Surrogate-model predictions for known or invented materials.

With ML-r2SCAN+rVV10, we obtain for the (110) surface plane of ErCuGa (space group P2₁3) an E_vac − EF of 3.38 eV.
Calculations on melt-quenched amorphous Al₀.₇₅Si₀.₁₄Ti₀.₁₁O₁.₆₃ with ML-r2SCAN+rVV10 (remark: a learned potential made the glass) yield a Young's modulus of 141 GPa.
With ML-r2SCAN+rVV10, we obtain for Ge₃Bi₁₂Te₁₄S₇ (space group R3) a shear modulus of elasticity of 17.8 GPa.
Calculations on Mg(0001) on B-ended ReB2(0001) (rhenium diboride structure) with ML-r2SCAN+rVV10 (remark: this method failed a lab check) yield a W_sep of 2.21 J/m2.